Estimates, from a fitted model

For each compound: ML-estimated incompressibility [GPa]; ML-estimated thermal conductivity [W/(m K)]; ML-estimated Debye temperature θ_D [kelvin]; ML-estimated formation enthalpy [eV atom⁻¹]
Ba₂CaSr₂Bi₂O₈: 67 0.93 280 -2.50
Sm1.68Sc0.32Ru2O7: 190 3.03 480 -2.45
OsHg₂Na₄BaO₇: 63 1.32 260 -1.55
NO₄: 8 2.31 210 0.02
Mn₇CrO₁₂: 170 3.55 530 -2.05
Mn3IrI6Br3: 17 0.86 120 -0.69
B₄Ru: 280 39.1 810 -0.22
Ca(AgO)2: 90 2.07 260 -1.41
HfC₀.₇₇₆O₀.₁₉₄: 250 37.9 510 -1.53
Rb₂MgC₂O₆ (R-3m): 51 2.14 360 -2.15
Rb0.96Na0.04Cl: 17 1.85 170 -2.24
In₉Ti₂Eu: 65 12.5 210 -0.30
Mg₂PI: 40 2.68 280 -1.03
FeCl₀.₇I₀.₃O: 34 4.90 250 -1.31
Ba2Ag6O5: 59 1.00 190 -1.01
LaNdPd2: 66 20.2 180 -0.80
GdCoPd4: 140 29.0 280 -0.49
TiLi₂Te₃: 28 0.91 190 -0.96
Ru₄Ga₁₂Ce₃ (P6₃/mmc): 110 6.0 300 -0.60
Ba0.42Ni4Sb3.11Sn8.89: 90 23.1 260 -0.27
Ge₂Mo₃P: 210 9.7 450 -0.33
Fe₀.₉₅Mn₀.₀₄₅Mg₀.₀₀₁₃Ca₀.₀₀₃₇CO₃ (R-3c): 120 4.21 510 -1.58
Mo₃Pt₂N: 380 12.5 410 -0.36
Ir3Sn: 280 13.6 250 -0.17